Machine-learning estimates, not calculations

| Crystal | Method | Ideal work of separation [J m-2] |
|---|---|---|
| MnPt(110) (P4/mmm)/YSi2(103) (I41/amd) interface | ML-predicted r2SCAN+rVV10 | 3.18 |
| VIr3(110) (Pm-3m)/SrSn2As2(0001) (R-3m) interface | ML-predicted r2SCAN+rVV10 | 2.48 |
| Pm-3n Nb3Au(100) on Cmcm ScGe(111) | ML-predicted r2SCAN+rVV10 | 3.07 |
| Cu(100) (Fm-3m)/LuIr2(111) (Fd-3m) interface | ML-predicted r2SCAN+rVV10 | 3.63 |